| crystal | space group | case | method | remark | result |
|---|---|---|---|---|---|
| Ba5Se4S | Immm | Na on Ba's site, in the growth that favours it most | ML-r²SCAN+rVV10 with HSE06 band edges | further charges may be stable | energy of defect formation with the Fermi level at the gap centre 0.16 eV |
| tetragonal Li6Lu2Ga3B8 | No. 119 | - | ML-r²SCAN+rVV10 | - | bulk elastic modulus 77 GPa |
| trigonal RuCu5Fe6 (01-14) surface | No. 164 | - | ML-DFT-r2SCAN | - | E_vac − EF 4.78 eV |
| monoclinic Sn3B4O9 (11-1) surface | No. 14 | - | an ML model of the study of adsorption in HSE06+D4 (starting from r²SCAN's structures) | - | adsorption energy of oxygen from HSE06 with the D4 dispersion correction 2.19 eV |
| a-(SiO2)0.682(Ta2O5)0.117(SrO)0.201 | - | - | ML-DFT-r2SCAN | a learned potential made the glass | formation energy E_f -3.01 eV per atom |
| amorphous Si45Ta35Al20 oxide | - | - | ML-DFT-r2SCAN | a learned potential made the glass | predicted electronic gap counting tail states 3.78 eV |
| Pt | - | Si at infinite dilution | ML-DFT-r2SCAN | - | dissolution energy from the elemental solute -1.40 eV |
| monoclinic KRb2MnH5 | No. 12 | - | ML-DFT-r2SCAN | without LO-TO splitting | maximum zone-center phonon frequency (no LO-TO splitting) 1432 cm^-1 |
| Pnma LaFeO3(100) on R-3m BaGeF6(11-20) | - | - | ML-r²SCAN+rVV10 | this method failed a lab check | ideal work of separation (W_sep) 0.84 J m⁻² |
| orthorhombic Rh5IrAs3 (100) surface | No. 44 | - | ML-DFT-r2SCAN | - | E_vac − EF 4.83 eV |
| ε-GaSe (0001)/trigonal ZrS2 (0001) | - | - | ML-r²SCAN+rVV10 with HSE06 band edges | - | valence band offset Ev(GaSe) − Ev(ZrS2) 1.26 eV |
| cubic Ni2MnSn3 (111) surface | No. 224 | - | ML-BEEF-vdW, on RPBE's structures | - | BEEF-vdW oxygen adsorption energy E_ads 0.14 eV |